At the ML-r2SCAN meta-GGA level, SnZnNaClF8 (space group P21/c) shows an electron effective mass of 3.5 m_e.

According to ML-r2SCAN with HSE06 band edges, a vacancy on the Mg sublattice (V_Mg) in AlMg2CuS4 (space group I-42m) (in the growth that favours it most) (remark: further charges may be stable) has a formation energy with Fermi level in mid gap of 0.66 eV.

According to ML-r2SCAN meta-GGA, Rb3LiSi7C12 (space group P-1) has a bulk modulus of 98 GPa.

At the ML-r2SCAN meta-GGA level, the PdTl2As2S5 (1 1 0) surface (space group Cmcm) shows an ionization potential of 4.98 eV.

According to ML-r2SCAN+U and HSE06, CoFeO(PO4) (space group Pnma) has a static dielectric constant of 10.7.

According to ML-r2SCAN+rVV10, C15H12BrNO (space group P21) has a formation energy of -0.05 eV/atom.

At the ML-HSEsol level, Zn4BeTe5 (space group I-4) shows an electronic permittivity of 7.31.

At the ML-r2SCAN+rVV10 level, the AlSc2Li3Te6 (1 1 0) surface (space group I-42d) shows an ionization potential of 5.49 eV.

At the ML-HSE06 hybrid DFT level, Cl substituting for O (Cl_O) in rock-salt MgO (remark: further charges may be stable) shows a transition level above valence band (+1/0) of 6.55 eV.

At the ML-r2SCAN meta-GGA level, the Tm2Te3 (0 1 1) surface (space group Fddd) (from the bulk band edges) (remark: 4f levels left out) shows an ionization potential of 5.24 eV.

At the ML-r2SCAN+rVV10 level, monolayer WS2 on Rh(111) shows a unrelaxed work of separation of 1.45 J/m².

According to ML-r2SCAN meta-GGA, the Ta4TiB10 (0 1 0) surface (space group Cmmm) has a surface energy of 2.51 J/m2.